Output of a DFT surrogate for possibly hypothetical materials:

## Cs3(In12H12)Br (space group R-3m)
ML-DFT-r2SCAN results
CBM effective mass: 0.255 m₀

## monoclinic Na<sub>9</sub>Li<sub>2</sub>Ta<sub>2</sub>AuO<sub>11</sub> (space group Pm)
ML-DFT-r2SCAN results
CBM effective mass: 0.99 m₀

## Li13Ca3Bi2P3O14 (space group P2/m)
ML-DFT-r2SCAN results
CBM effective mass: 0.56 m₀

## triclinic Cs<sub>3</sub>Li<sub>4</sub>YSc<sub>2</sub>F<sub>16</sub> (space group P-1)
ML-DFT-r2SCAN results
CBM effective mass: 20.4 m₀

## rhombohedral KSmSe<sub>2</sub> (space group R-3m)
ML-r²SCAN+rVV10 results
CBM effective mass: 0.52 m₀

## orthorhombic GdTeI (space group Pmmn)
ML-r²SCAN+rVV10 results
CBM effective mass: 2.49 m₀

## C16H17NO2S (space group P21)
ML-r²SCAN+rVV10 results
CBM effective mass: 6.8 m₀

## monoclinic Nb<sub>12</sub>SeO<sub>33</sub> (space group C2)
ML-DFT-r2SCAN results
CBM effective mass: 1.05 m₀

## tetragonal BiFeCl<sub>4</sub> (space group P4/nnc)
ML-DFT-r2SCAN results
CBM effective mass: 1.96 m₀

## triclinic Pb(NbF<sub>6</sub>)F (space group P-1)
ML-r²SCAN+rVV10 results
CBM effective mass: 8.5 m₀

## monoclinic TlH<sub>2</sub>Cl<sub>3</sub> (space group C2/c)
ML-r²SCAN+rVV10 results
CBM effective mass: 0.70 m₀

## Mg8Hg3ReS12 (space group P1)
ML-HSE06 with spin-orbit coupling where it matters, over all directions results
CBM effective mass: 0.49 m₀

## monoclinic Ag<sub>2</sub>MnO<sub>3</sub>(PO<sub>4</sub>) (space group Cm)
ML-DFT-r2SCAN results
CBM effective mass: 3.7 m₀

## CsGa(HSO4)(SO4)·2H2O (space group P1)
ML-r²SCAN+U results
CBM effective mass: 0.62 m₀

## monoclinic Sn<sub>2</sub>VO(AsO<sub>4</sub>)<sub>2</sub> (space group P2<sub>1</sub>/c)
ML-r²SCAN+U results
CBM effective mass: 1.47 m₀

## LaCrO4(OH) (space group P2_1/c, no. 14)
ML-DFT-r2SCAN results
CBM effective mass: 7.5 m₀

## triclinic Hg(PO<sub>6</sub>)Br (space group P1)
ML-r²SCAN+rVV10 results
CBM effective mass: 1.39 m₀

## Gd6IrO12 (space group R-3)
ML-DFT-r2SCAN results
CBM effective mass: 11.0 m₀

## monoclinic Mg<sub>2</sub>SnGe<sub>4</sub>O<sub>12</sub> (space group P2)
ML-DFT-r2SCAN results
CBM effective mass: 0.35 m₀

## monoclinic ordered Hf<sub>4.5</sub>Ti<sub>0.5</sub>MoP<sub>6</sub>O<sub>24</sub> (space group Pm)
ML-r²SCAN+U results
CBM effective mass: 18.5 m₀

## monoclinic Sr<sub>2</sub>CoSbO<sub>6</sub> (space group P2<sub>1</sub>/c)
ML-r²SCAN+U results
CBM effective mass: 11.3 m₀

## trigonal ordered In<sub>0.5</sub>Ga<sub>0.5</sub>MoO<sub>4</sub> (space group P-3m1)
ML-r²SCAN+U results
CBM effective mass: 3.4 m₀

## Tl2AcPuSe4 (space group P2/m)
ML-r²SCAN+rVV10 results
CBM effective mass: 11.6 m₀

## monoclinic Cs<sub>2</sub>La<sub>2</sub>MgS<sub>6</sub> (space group C2/m)
ML-r²SCAN+rVV10 results
CBM effective mass: 1.23 m₀

## orthorhombic V<sub>2</sub>S<sub>3</sub> (space group Imm2)
ML-r²SCAN+rVV10 results
CBM effective mass: 2.65 m₀

## cubic Cs<sub>2</sub>AgErBr<sub>6</sub> (space group Fm-3m)
ML-DFT-r2SCAN results
CBM effective mass: 0.36 m₀

## triclinic K<sub>2</sub>Rb<sub>6</sub>NaHf<sub>3</sub>Br<sub>18</sub> (space group P-1)
ML-r²SCAN+U+rVV10 results
CBM effective mass: 6.3 m₀

## K2TlF5 (space group Cmcm)
ML-DFT-r2SCAN results
CBM effective mass: 0.89 m₀

## triclinic Gd<sub>2</sub>W<sub>2</sub>O<sub>9</sub> (space group P-1)
ML-DFT-r2SCAN results
CBM effective mass: 5.6 m₀

## Na4(PO4)(OH) (space group Pnma)
ML-DFT-r2SCAN results
CBM effective mass: 0.51 m₀

## tetragonal KHoTe<sub>4</sub> (space group P4/nbm)
ML-r²SCAN+rVV10 results
CBM effective mass: 0.51 m₀

## tetragonal In<sub>3</sub>W<sub>2</sub>F<sub>9</sub> (space group I-4m2)
ML-r²SCAN+U+rVV10 results
CBM effective mass: 0.68 m₀